- ZnO/In0.375Al0.1875Ga0.4375N interface on ZnO(0001): ML-HSE06 + SOC (remark: this method failed a lab check) valence band offset Ev(ZnO) − Ev(In0.375Al0.1875Ga0.4375N) -0.1 eV
- Hg0.25Mg0.75S0.5625Te0.4375/In0.5625Ga0.4375As0.5625Sb0.4375 on GaSb(001): ML-HSE06 + SOC (remark: this method failed a lab check) valence band offset Ev(Hg0.25Mg0.75S0.5625Te0.4375) − Ev(In0.5625Ga0.4375As0.5625Sb0.4375) -1.1 eV
- InP/InAs0.1875P0.8125 interface on GaAs(001): ML-HSE06 + SOC (remark: this method failed a lab check) valence band offset Ev(InP) − Ev(InAs0.1875P0.8125) -0.1 eV
- Al0.25Ga0.75As/ZnS0.25Se0.75 interface on GaAs0.9375P0.0625(001): ML-HSE06 + SOC (remark: this method failed a lab check) valence band offset Ev(Al0.25Ga0.75As) − Ev(ZnS0.25Se0.75) 0.9 eV